ML estimates for real and hypothetical materials

ML-r2SCAN run on Al₃Ge₄MgSr₂ (space group #115) finished: modulus of rigidity = 25 GPa
ML-r2SCAN run on solid solution of beryllium in iridium at a temperature of 550 K finished: segregation free energy at grain boundaries (ΔF_seg) = -0.7 eV
ML-r2SCAN run on F₂Mg (space group #225) finished: hole effective mass = 3.2 mₑ
ML-r2SCAN+rVV10 run on amorphous Al₀.₂₂Ge₀.₁₇Se₀.₆₁ (remark: a learned potential made the glass) finished: ΔE_f = -0.6 eV atom⁻¹
ML-r2SCAN+rVV10 with HSE06 band edges run on tetragonal ZnSb₂O₆(100)/tetragonal AuBr(001) junction finished: ΔE_v (film relative to the substrate) = -2.8 eV
ML-r2SCAN with HSE06 band edges run on InP₃/Ge(110) stack (remark: this method failed a lab check) finished: Schottky barrier Φ_n = 0.5 eV
ML-r2SCAN run on MnNa₂S₆Sn₂ (space group #12), T = 300 K finished: isotopically pure lattice thermal conductivity = 2.0 W/m·K
an ML model of the study of a defect (r2SCAN, against HSE06's band edges) run on Al₄C₄Si (space group #186), interstitial cobalt (remark: further charges may be stable) finished: ΔE_f of the defect at midgap under optimal growth conditions for its formation = 3.5 eV
ML-r2SCAN+rVV10 with HSE06 band edges run on R-3m Bi4Se3(0001) on P63mc GaN(10-10) (remark: this method failed a lab check) finished: Schottky barrier Φ_n = 1.5 eV
ML-r2SCAN+rVV10 with HSE06 band edges run on R-3c ScBO3(10-11) on I-42d MgSiAs2(100) finished: ΔE_v (film relative to the substrate) = -3.9 eV
ML-r2SCAN run on amorphous SiAlBOxNy (Si:Al:B = 61:28:11, O:N = 39:61) (remark: a learned potential made the glass) finished: ε_s = 8
ML-r2SCAN run on Ba₃In₆Ni₉Zn₈ (space group #63) (remark: without LO-TO splitting) finished: highest-frequency Γ mode without LO–TO splitting = 247 1/cm
ML-r2SCAN and r2SCAN+rVV10 run on Cd₄S₂SeTe (space group #158) finished: high-frequency relative permittivity = 6.4
ML-r2SCAN run on CuO₆Ru₂(0001) slab (space group #150) finished: WF = 6.2 eV
ML-r2SCAN+U run on Ac₃Ca₂Mo₆O₂₆Sr₆ (space group #2) finished: formation energy = -2.9 eV atom⁻¹
ML-r2SCAN with HSE06's shift run on amorphous Ti₀.₅₆Ta₀.₃₉Nb₀.₀₅O₂.₂₂ (remark: a learned potential made the glass; this method failed a lab check) finished: predicted Tauc gap = 4.2 eV